A machine-learned model estimated all of the following values to approximate the stated functional; they are not calculations or measurements. Some random noise has been added.

The ML-hybrid DFT (HSE06) pairing energy for neutral defects (isolated defects minus complex) for the complex formed by copper in an interstitial position and nickel in an interstitial position in wurtzite ZnO is 1.42 eV.
Property: E_bind for neutral defects (isolated defects minus complex); system: the Sb_O–Cl_O complex in cubic yttrium oxide; ML-hybrid DFT (HSE06) value: 2.4 eV.
The value we adopt for the ML-DFT (r2SCAN) film-substrate work of separation (including relaxation, with the impurity remaining on the surface where it is more stable) of an interface holding B at an areal density of 4.6 nm^-2 between Pt(001) and baddeleyite-structured HfO2(-111) (remark: not checked against measurements) is about 0.9 J/m2.
Modelling a substitutional Ga atom at an interface site in the V3Si/SiGe(100) stack (remark: an idealized interface) with ML-DFT (r2SCAN), one finds that the segregation energy (negative when the best interface site is more stable than a site inside the semiconductor) is about -0.8 eV.
In this work, the segregation energy per dopant atom for one S atom in place of a host Si atom at the interface that Si(111) forms with ZrMo2 (remark: an idealized interface) at the ML-DFT (r2SCAN) level is -2.2 eV.
In the ML-DFT (r2SCAN) description of Pb-terminated PbTiO3(100) coated with Re(0001), with 0.70 ML of O at the boundary (remark: not checked against measurements), the work of separation is 0.35 J/m2.
For the solute segregation energy (energy with the dopant at its preferred interface site less that with it in the semiconductor) of interstitial O at the interface of ZrGe (FeB type) on Ge(110) (remark: an idealized interface), ML-DFT (r2SCAN) yields about -1.9 eV.
In this work, the relaxed separation work (lower of the values for leaving the impurity on the film or on the substrate) for Ta(110) on N-terminated Ta2N(11-21) with N at 0.62 monolayer coverage trapped beneath the film (remark: this method has passed no lab check, and failed one on pairs that react) at the ML-r2SCAN+rVV10 level is 3.1 J/m2.
Q: What is the ML-hybrid DFT (HSE06) interstitial-to-cluster binding energy for the defect in diamond cubic Si made by adding the Ru interstitial to a vacancy whose nearest neighbours include three Al (remark: all defects neutral)? A: about 2.7 eV.
The ML-hybrid DFT (HSE06) binding energy of the complex (neutral pair from neutral constituents, > 0 is attractive) for a complex of palladium on a lattice site and an interstitial tungsten atom in α-Ge is 2.0 eV.
Q: What is the ML-r2SCAN+rVV10 film-substrate work of separation (including relaxation, with the impurity remaining on the surface where it is more stable) for TiAl(101)/Al-terminated V2AlC(0001) with 6.0e14 atoms/cm² of F between film and substrate (remark: this method has passed no lab check, and failed one on pairs that react)? A: 1.07 J/m2.
The predicted neutral-state binding energy for the 1NN complex of Ca on the W sublattice with the Sc adatom in ML WS2, using ML-hybrid DFT (HSE06), is about 3.1 eV.
For reference, the ML-r2SCAN+rVV10 separation energy per unit area (after relaxation, impurity kept on the side that minimizes the energy) for the Cr(110)-on-Pd2Si(10-11) interface carrying an amount of Cl equivalent to 3/4 ML (remark: this method has passed no lab check, and failed one on pairs that react) is 0.61 J/m2.
The short answer is that the ML-hybrid DFT (HSE06) pairing energy (neutral pair from neutral constituents, > 0 is attractive) for the zirconium–silver complex (Zr$_{\mathrm{i}}$–Ag$_{\mathrm{i}}$) in α-germanium is about 1.3 eV.
Going by ML-hybrid DFT (HSE06), the incremental interstitial binding energy for the defect in diamond-cubic germanium (No. 227) made by adding a single Ag interstitial to the AlV complex (remark: all defects neutral) should be 3.2 eV.
For the Cl$_\text{i}$–Fe$_\text{i}$ pair in antiferrodistortive strontium titanium trioxide, the ML-hybrid DFT (HSE06) pairing energy for neutral defects (energy cost of separating the pair) is 3.40 eV.
With ML-hybrid DFT (HSE06), the binding energy (neutral pair from neutral constituents, energy cost of separating the pair) for a defect pair of the Hf interstitial and a Se dopant on an As site in GaAs (gallium monoarsenide) is about -0.17 eV.
For a system consisting of Te occupying one Ge site at the plane of contact between LaPt5 (relaxed from COD 1523073) and Ge(111) (remark: an idealized interface), the ML-DFT (r2SCAN) bulk-to-interface segregation energy is -2.0 eV.
